crystal; space group; method; result
Zr-Cu-Au compound ZrCuAu2; F-43m, No. 216; ML-r2SCAN meta-GGA; Fermi-surface rms average of vF 5.41 ×10⁵ m/s
Sr-Zn-Co compound SrZn2Co2; I4/mmm, No. 139; ML-r2SCAN meta-GGA; reflectance dip wavelength 541 nm